crystal; symmetry; functional; largest squared electromechanical coupling factor for thickness-shear vibration [%]
NaCl; P63mc; ML-r2SCAN meta-GGA; 17.1
monoclinic Ag2TeSeS2; No. 9; ML-r2SCAN+rVV10 and r2SCAN; 24.5
orthorhombic Ba8Sc4In4Se5S15; No. 36; ML-r2SCAN meta-GGA; 0.5
MgAs4; P41212; ML-r2SCAN meta-GGA; 0.1
trigonal Mg5SeS4; No. 156; ML-r2SCAN meta-GGA; 8.8
trigonal NiNb2O6 (nickel niobium oxide); No. 150; ML-r2SCAN+U and HSE06; 1.0
orthorhombic LaNbO4 (lanthanum niobium oxide); No. 36; ML-r2SCAN meta-GGA; 23.5
hexagonal Y2ScAuO4 (yttrium scandium gold oxide); No. 187; ML-r2SCAN meta-GGA; 0.3
trigonal RaPdTeO6; No. 149; ML-r2SCAN meta-GGA; 2.4
langasite-type Ba3Ga3NbSi2O14; -; ML-r2SCAN meta-GGA; 4.6
monoclinic NaSr5GeSe5; No. 8; ML-r2SCAN meta-GGA; 1.7
triclinic CdSe (cadmium selenide); No. 1; ML-r2SCAN+rVV10 and r2SCAN; 4.3
orthorhombic Sr3Ge2O7; No. 42; ML-r2SCAN meta-GGA; 1.7
Na4Al3Si3O12Cl; P-43n; ML-r2SCAN meta-GGA; 2.8
tetragonal Zr7SnMo8O32 (zirconium tin molybdenum oxide); No. 82; ML-r2SCAN+U and HSE06; 1.2
monoclinic GdLa3O6 (gadolinium lanthanum oxide); No. 5; ML-r2SCAN and HSE06; 0.0
tetragonal Ta2FePtGe2 (tantalum iron platinum germanide); No. 122; ML-r2SCAN meta-GGA; 1.4
triclinic Ag2InAlSeTe3; No. 1; ML-r2SCAN meta-GGA; 1.4
BeTaMoO6; P42nm; ML-r2SCAN+U and HSE06; 0.9
triclinic LaZr9O20 (lanthanum zirconium oxide); No. 1; ML-r2SCAN meta-GGA; 4.4
triclinic CdInAlTeSe3; No. 1; ML-r2SCAN+rVV10 and r2SCAN; 2.3
monoclinic Pb4Zr3SnO12 (lead zirconium tin oxide); No. 8; ML-r2SCAN meta-GGA; 51.1
tetragonal Nb2FePtGe2 (niobium iron platinum germanide); No. 122; ML-r2SCAN meta-GGA; 2.4
Li2AcBS4; I-42m; ML-r2SCAN meta-GGA; 4.0